Estimates for ideal, clean interfaces

ML-r2SCAN+rVV10 predicts that cubic ScPt3 (111) on hexagonal Al5C3N (0001) (remark: this method failed a lab check: work of separation) has an interfacial work of separation of 2 J/m².
ML-r2SCAN+rVV10 predicts that P63/mmc WS2(0001) on P-3m1 Mg3Sb2(0001) has an interfacial work of separation of 0.5 J/m².
ML-r2SCAN+rVV10 predicts that R-3 CaPtF6(01-12) on P63mc GaN(11-20) has an interfacial work of separation of 0.9 J/m².
ML-r2SCAN+rVV10 predicts that monoclinic Cu6Sn5 (001) on hexagonal Li3P (0001) (remark: this method failed a lab check: work of separation) has an interfacial work of separation of 1.2 J/m².